# Predictions of a model fitted to DFT for real and hypothetical materials (not first-principles results)

ML-r2SCAN+rVV10 gives cubic Ga3 Li3 Sb4 [I-43d] an E<sub>form</sub> of -0.27 eV/atom.
ML-DFT-r2SCAN predicts that trigonal Gd1 O8 Se2 Tl1 [P-3m1] has an E<sub>form</sub> of -1.44 eV/atom.
ML-DFT-r2SCAN gives tetragonal Au1 O4 Pa1 [I4/mcm] an E<sub>form</sub> of -2.26 eV/atom.
ML-r2SCAN0 gives orthorhombic As2 O9 Pd1 Rb1 Sc1 [Pbcm] an E<sub>form</sub> of -1.79 eV/atom.
ML-r2SCAN+U predicts that tetragonal Bi1 Cl6 Na2 Rb1 [I4/mmm] has an E<sub>form</sub> of -1.75 eV/atom.
ML-DFT-r2SCAN gives cubic Al1 Cu1 Ir1 Mg1 [F-43m] an E<sub>form</sub> of -0.50 eV/atom.
ML-DFT-r2SCAN gives hexagonal LiNbO<sub>2</sub> (lithium niobite) [P6<sub>3</sub>/mmc] an E<sub>form</sub> of -2.59 eV/atom.
ML-DFT-r2SCAN gives Li10Al6As4P2S5 [P-1] an E<sub>form</sub> of -1.08 eV/atom.
ML-DFT-r2SCAN predicts that trigonal Ir1 Mg6 Pd2 [P-3m1] has an E<sub>form</sub> of -0.43 eV/atom.
ML-DFT-r2SCAN predicts that tetragonal Au1 Mn1 Ta2 [P4mm] has an E<sub>form</sub> of -0.08 eV/atom.
ML-DFT-r2SCAN gives trigonal Ge2 Pd1 Pt1 [P-3m1] an E<sub>form</sub> of -0.40 eV/atom.
ML-DFT-r2SCAN gives tetragonal Ga3 Ir4 Zr1 [P4/mmm] an E<sub>form</sub> of -0.62 eV/atom.